compound; method; remark; density ρ [g/cm^3]
melt-quenched amorphous 66.3SiO2·23.2CaO·10.5Al2O3; ML-r2SCAN+rVV10; a learned potential made the glass; 2.58
melt-quenched amorphous Ge19Se12S69; ML-r2SCAN+rVV10; a learned potential made the glass; 2.66
melt-quenched amorphous 65Y2O3·35Sc2O3; ML-r2SCAN+rVV10; a learned potential made the glass; 4.72
melt-quenched amorphous 62Ta2O5·38Bi2O3; ML-r2SCAN+rVV10; a learned potential made the glass; 8.18
amorphous Sn42Zn32Sb26 oxide; ML-r2SCAN+rVV10; a learned potential made the glass; 6.22
melt-quenched amorphous Sb24Te30Se46; ML-r2SCAN+rVV10; a learned potential made the glass; 5.36
melt-quenched amorphous Ti27Ge22Se51; ML-r2SCAN+rVV10; a learned potential made the glass; 4.62
a-Zr45Co29B26; ML-r2SCAN; a learned potential made the glass; 6.89
melt-quenched amorphous Hf0.58Si0.21Lu0.21O1.523N0.248; ML-r2SCAN+rVV10; a learned potential made the glass; 8.16
melt-quenched amorphous Ge30Sb27Te43; ML-r2SCAN+rVV10; a learned potential made the glass; 5.72
melt-quenched amorphous 58.9SiO2·19.9Na2O·17.1P2O5·4.1BaO; ML-r2SCAN+rVV10; a learned potential made the glass; 2.48
amorphous Sn33Cu29Si24In14 oxide; ML-r2SCAN+rVV10; a learned potential made the glass; 5.31
melt-quenched amorphous 72.4Ga2O3·27.6SiO2; ML-r2SCAN+rVV10; a learned potential made the glass; 4.65
amorphous Y42Bi25Ti22Hf11 oxide; ML-r2SCAN+rVV10; a learned potential made the glass; 6.51
amorphous B97S3 oxide; ML-r2SCAN+rVV10; a learned potential made the glass; 2.05
amorphous Ti35Sr27Zr24Hf14 oxide; ML-r2SCAN+rVV10; a learned potential made the glass; 5.19
a-Cu79Ta9Ge12; ML-r2SCAN; a learned potential made the glass; 9.68
melt-quenched amorphous Ga26Te58S16; ML-r2SCAN+rVV10; a learned potential made the glass; 5.07
amorphous Ta50Zr50 oxide; ML-r2SCAN+rVV10; a learned potential made the glass; 6.80
a-Co72W19Si9; ML-r2SCAN; a learned potential made the glass; 11.26
amorphous Ga71Sn14Pd9Zr6 oxide; ML-r2SCAN+rVV10; a learned potential made the glass; 5.60
a-Fe46Co38Al7B9; ML-r2SCAN; a learned potential made the glass; 7.60
amorphous Ge19In79S2; ML-r2SCAN+rVV10; a learned potential made the glass; 6.41
melt-quenched amorphous Ta18Sb20Te15Se47; ML-r2SCAN+rVV10; a learned potential made the glass; 6.25
melt-quenched amorphous Ge37P15Te9S39; ML-r2SCAN+rVV10; a learned potential made the glass; 3.63
a-Co96Y4; ML-r2SCAN; a learned potential made the glass; 8.57
melt-quenched amorphous 62HfO2·38BaO; ML-r2SCAN+rVV10; a learned potential made the glass; 7.47
melt-quenched amorphous 75.4Ta2O5·19.3ZrO2·5.3SiO2; ML-r2SCAN+rVV10; a learned potential made the glass; 7.17
amorphous Ge8Sn78Te14; ML-r2SCAN+rVV10; a learned potential made the glass; 5.87
amorphous Co86Y9Al5; ML-r2SCAN; a learned potential made the glass; 7.86
melt-quenched amorphous Ge18Sb8Te74; ML-r2SCAN+rVV10; a learned potential made the glass; 5.56
a-Fe34Co34Zr23Si9; ML-r2SCAN; a learned potential made the glass; 7.45